Surrogate-model predictions for known or invented materials

| Compound | Symmetry | System | Theory | Remark | Result |
|---|---|---|---|---|---|
| amorphous W58B32Ni10 | - | - | ML-DFT (r2SCAN) | a learned potential made the glass | density 15.71 g/cm³ |
| Ga13B13Sb2H32 | No. 8 | - | ML-r2SCAN+rVV10 | - | hole mass 1.73 m_e |
| Ba4As2S | No. 141 | - | ML-r2SCAN+rVV10 | - | mean electron mass 0.42 m_e |
| RuTeS | No. 61 | - | ML-DFT (r2SCAN) | - | mean electron mass 0.52 m_e |
| Na2ZnNiO4 | No. 13 | - | ML-r2SCAN+U | - | bulk modulus 130 GPa |
| PrB6(111)/SiO2(101) [I-42d] Schottky contact | - | - | ML-r2SCAN+rVV10 with HSE06 band edges | this method failed a lab check; 4f levels left out | electron barrier 3.00 eV |
| Ir(001)/Al2SiO5(101) (andalusite structure) stack | - | - | ML-r2SCAN+rVV10 with HSE06 band edges | - | electron barrier 3.41 eV |
| V2GaN MAX phase | - | neutral vanadium-site vacancy, vanadium-rich environment | ML-DFT (r2SCAN) | - | defect formation energy 1.83 eV |
| WN(0001)/CaMg2Bi2(0001) Schottky contact | - | - | ML-r2SCAN+rVV10 with HSE06 band edges | this method failed a lab check | electron barrier 0.26 eV |
| P63/mmc InGaO3(10-12) on F-43m ScNiSb(110) | - | - | ML-r2SCAN+rVV10 | this method failed a lab check | work of separation 2.23 J/m² |
| HgCd7Te8 | F-43m | (110) surface, from the bulk band edges | ML-r2SCAN+rVV10 | - | ionization energy 5.48 eV |
| a-S-Ge-Se (17 at.% Ge and 10 at.% Se, balance S) | - | - | ML-r2SCAN with HSE06's shift | a learned potential made the glass; this method failed a lab check | estimated Tauc gap 2.30 eV |
| VPt2 on CdSe(0001) | - | - | ML-r2SCAN with HSE06 band edges | this method failed a lab check | electron barrier -0.20 eV |
| Pb2La4Cu3S2 | No. 139 | - | ML-DFT (r2SCAN) | - | energy of formation -1.11 eV/atom |
| Rb3ZnCl5 | No. 21 | - | ML-r2SCAN+rVV10 | without LO-TO splitting | top optical phonon 304 cm-1 |
| Ba3RaNb8O24 | P63/mcm | - | ML-DFT (r2SCAN) | without LO-TO splitting | top optical phonon 886 cm-1 |